{"formula": "Ca2CdHfS5", "sg": "Cmc21", "xc": "ML-DFT (r2SCAN)", "electron polaron coupling constant α": 2.4}